Surrogate-model predictions

We ran ML-predicted r2SCAN+rVV10 on a film of RuB₂(001) on CoGe₂(110) and found that its work of separation is 3.84 J/m². When In(101) on CaCO3(10−14) (calcite structure) is calculated with ML-predicted r2SCAN+rVV10 (remark: this method failed a lab check: a work of adhesion's change between two substrates), the work of separation is 0.4 J/m². We ran ML-predicted r2SCAN+rVV10 on a film of TbZn(100) on MoP₂(010) and found that its work of separation is 3.25 J/m². When Fm-3m PrH2(111) on Pm-3m PrCd(110) is calculated with ML-predicted r2SCAN+rVV10, the work of separation is 1.33 J/m². When a film of CoGa(110) on Y₂C(101̄4) is calculated with ML-predicted r2SCAN+rVV10, the work of separation is 2.36 J/m². We ran ML-predicted r2SCAN+rVV10 on Zn(0001) on ZrO2(210) (polar orthorhombic hafnia structure) (remark: this method failed a lab check: a work of adhesion's change between two substrates) and found that its work of separation is 0.84 J/m². When Pnnm CaBr2(110) on F-43m ScPdSb(110) is calculated with ML-predicted r2SCAN+rVV10, the work of separation is 0.64 J/m². We ran ML-predicted r2SCAN+rVV10 on a film of Ti₃AlC₂(0001) on Y₂BiO₂(001) and found that its work of separation is 3.34 J/m². When P63/mmc Zn(0001) on C2/c GdNbO4(110) is calculated with ML-predicted r2SCAN+rVV10 (remark: this method failed a lab check: work of separation), the work of separation is 0.6 J/m². When I4/mmm VNi3(001) on C2/c Cu6Sn5(001) is calculated with ML-predicted r2SCAN+rVV10, the work of separation is 3.12 J/m². When a film of TiC(100) on Ir₂Si(100) is calculated with ML-predicted r2SCAN+rVV10, the work of separation is 3.56 J/m². When a film of FePt(001) on Sm(0001) is calculated with ML-predicted r2SCAN+rVV10, the work of separation is 3.96 J/m².